# Properties predicted by machine learning (not simulated directly)

Q: What does ML-r2SCAN+rVV10 give for B1 thorium monoselenide (100) grown on orthorhombic perovskite barium titanate (100) (remark: this method failed a lab check)?
A: The ideal work of separation is 1.92 J/m2.

Q: What does ML-r²SCAN give for the (001) surface of Ag3Cu8AuO6 (space group #12)?
A: The valence band maximum below the vacuum level is 5.36 eV.

Q: What does ML-r2SCAN+rVV10 give for SrBi5 (space group Cmmm)?
A: The ω_p is 5.27 eV.

Q: What does ML-r2SCAN+rVV10 give for NaSiB3O7 (space group #4)?
A: The modulus of rigidity is 47.7 GPa.

Q: What does ML-r²SCAN give for the (101) surface of HoScSn (space group #62)?
A: The electron work function is 3.39 eV.

Q: What does ML-r²SCAN give for KSr3Sb16Mo14O42 (space group #3)?
A: The ω_p is 2.24 eV.

Q: What does ML-r²SCAN give for a neutral nitrogen vacancy in Y2Co2B2CN (space group #99) (N-rich chemical potentials)?
A: The E_f is 2.94 eV.

Task: estimate the ML-r2SCAN+rVV10 result for the NbTeO4(OH) bilayer (remark: this method failed a lab check).
Answer: W_sep 0.477 J/m2

Task: estimate the ML-r²SCAN result for Y2Ag5Cd5 (space group #12).
Answer: resistivity ρ at 300 K 20.9 μΩ cm

Task: estimate the ML-r2SCAN, quasi-harmonic to first order result for TaOs (space group #51).
Answer: r2SCAN-calculated average linear thermal expansivity at T = 300 K 6.1 ppm/°C

Q: What does ML-r2SCAN+rVV10 give for CsKLi2ThSe4 (space group #12)?
A: The compression modulus is 30.6 GPa.

Task: estimate the ML-r2SCAN+rVV10 result for MoGeSiP6 (space group #9).
Answer: compression modulus 114 GPa

Q: What does ML-r2SCAN+rVV10 give for hexagonal niobium nitride (10-10) grown on cubic SnF3(100) (remark: this method failed a lab check)?
A: The ideal work of separation is 0.39 J/m2.

Q: What does ML-r²SCAN give for hafnium silicate with an AuZr metal gate (remark: a learned potential made the glass)?
A: The rigid work of separation is 1.86 J/m2.

Task: estimate the ML-r2SCAN+rVV10 result for trigonal praseodymium(III) oxide (0001) grown on cubic barium stannate (110) (remark: this method failed a lab check).
Answer: ideal work of separation 1.79 J/m2

Q: What does ML-r2SCAN+rVV10 give for amorphous ZrO2-HfO2-Lu2O3-TiO2 (molar ratio 74.6:18.7:3.6:3.1) (remark: a learned potential made the glass)?
A: The energy of formation is -3.69 eV atom⁻¹.